ML estimates (not first-principles results).

ML-DFT (r2SCAN) gives SrBiO4B in Pnma a mean linear thermal expansion at 300 K of 14 ppm/K.
ML-r²SCAN, quasi-harmonic to first order gives gold(III) oxide (Au2O3) in C2/m a mean linear thermal expansion at 300 K by r2SCAN of 8 10⁻⁶/K.
ML-DFT (r2SCAN) predicts that Hf6ScAl9InGa6 in R3 has a mean linear thermal expansion at 300 K of 11 ppm/K.
ML-DFT (r2SCAN) gives SnLaGe in Cmcm a mean linear thermal expansion at 300 K of 14 ppm/K.
ML-r²SCAN, quasi-harmonic to first order gives AlMo3B8 in P6/mmm a mean linear thermal expansion at 300 K by r2SCAN of 7 10⁻⁶/K.
ML-r²SCAN+rVV10, quasi-harmonic to first order predicts that SnEr4Te4 in C2/m has a mean linear thermal expansion at 300 K by r2SCAN of 11 10⁻⁶/K.
ML-DFT (r2SCAN) predicts that Al7Pb6O16 in I-43d has a mean linear thermal expansion at 300 K of 6 ppm/K.
ML-r²SCAN, quasi-harmonic to first order predicts that Co4Tl3Al9O24 in Pnnm has a mean linear thermal expansion at 300 K by r2SCAN of 5 10⁻⁶/K.
ML-DFT (r2SCAN) predicts that Ca6Zr6Mn2O23 in R3m has a mean linear thermal expansion at 300 K of 8 ppm/K.
ML-r²SCAN, quasi-harmonic to first order gives InHf15Y2N7 in C2 a mean linear thermal expansion at 300 K by r2SCAN of 7 10⁻⁶/K.
ML-r²SCAN, quasi-harmonic to first order predicts that Zr5TaSi4 in Fdd2 has a mean linear thermal expansion at 300 K by r2SCAN of 7 10⁻⁶/K.
ML-DFT (r2SCAN) gives NdLuO3 in Ibca a mean linear thermal expansion at 300 K of 7 ppm/K.
ML-DFT (r2SCAN) gives nickel orthovanadate (Ni3V2O8) in Cmce a mean linear thermal expansion at 300 K of 7 ppm/K.
ML-DFT (r2SCAN) predicts that HgSnS3 in C2221 has a mean linear thermal expansion at 300 K of 10 ppm/K.
ML-DFT (r2SCAN) predicts that Zr3Be2Zn12Pd in Pnma has a mean linear thermal expansion at 300 K of 14 ppm/K.
ML-r²SCAN, quasi-harmonic to first order gives Y2Cu3Ga5 in Ibam a mean linear thermal expansion at 300 K by r2SCAN of 14 10⁻⁶/K.
ML-DFT (r2SCAN) gives Bi3AlNb4O16 in Pccn a mean linear thermal expansion at 300 K of 7 ppm/K.
ML-r²SCAN+rVV10 gives AlTlSb2 in I-42d a mean linear thermal expansion at 300 K of 6 ppm/K.
ML-r²SCAN, quasi-harmonic to first order predicts that InFeTeO6 in P-31c has a mean linear thermal expansion at 300 K by r2SCAN of 6 10⁻⁶/K.
ML-DFT (r2SCAN) gives Nb2TiO6 in P42nm a mean linear thermal expansion at 300 K of 5 ppm/K.
ML-r²SCAN, quasi-harmonic to first order gives olivine-type ScLiSiO4 a mean linear thermal expansion at 300 K by r2SCAN of 11 10⁻⁶/K.
ML-DFT (r2SCAN) predicts that CaMg3O4 in F222 has a mean linear thermal expansion at 300 K of 11 ppm/K.
ML-DFT (r2SCAN) predicts that Zr7CoGe8O24 in P1 has a mean linear thermal expansion at 300 K of 6 ppm/K.
ML-DFT (r2SCAN) predicts that AgNiSrGe in P4/nmm has a mean linear thermal expansion at 300 K of 18 ppm/K.
ML-r²SCAN+rVV10, quasi-harmonic to first order predicts that Zr2P in I4/mcm has a mean linear thermal expansion at 300 K by r2SCAN of 7 10⁻⁶/K.
ML-r²SCAN, quasi-harmonic to first order gives BiY2TlO7 in P-1 a mean linear thermal expansion at 300 K by r2SCAN of 8 10⁻⁶/K.
ML-r²SCAN, quasi-harmonic to first order gives Nb3FeRe3Ni2 in P-6m2 a mean linear thermal expansion at 300 K by r2SCAN of 7 10⁻⁶/K.
ML-DFT (r2SCAN) gives Cs2SeO3 in P-3m1 a mean linear thermal expansion at 300 K of 27 ppm/K.
ML-DFT (r2SCAN) gives Pt4La3Ca in Pm-3m a mean linear thermal expansion at 300 K of 12 ppm/K.
ML-DFT (r2SCAN) gives Al3FeN4 in P21 a mean linear thermal expansion at 300 K of 3 ppm/K.
ML-DFT (r2SCAN) predicts that CaNiCu in Imma has a mean linear thermal expansion at 300 K of 16 ppm/K.
ML-r²SCAN, quasi-harmonic to first order gives MgGeN2 in Pna21 a mean linear thermal expansion at 300 K by r2SCAN of 4 10⁻⁶/K.